Estimated by a model fitted to DFT

Crystal	Theory	Remark	W$_{sep}$ [J m-2]
tetragonal ThOS(001)/cubic InSb(110)	ML-r2SCAN+rVV10	-	0.3
film of Al$_3$Sc(111) on LiF(110)	ML-r2SCAN+rVV10	this method failed a lab check: a work of adhesion's change between two substrates	0.6
tetragonal NbTe$_4$(110)/tetragonal FePt(101)	ML-r2SCAN+rVV10	-	1.3
P-6m2 WC(11-20) on P-31c Ti3O(10-10)	ML-r2SCAN+rVV10	-	4.9